{"compound": "orthorhombic CeScPd(2 1 0) surface", "space_group": "Pnma", "method": "ML-DFT (PBEsol)", "E_vac − E_F [eV]": 3.30}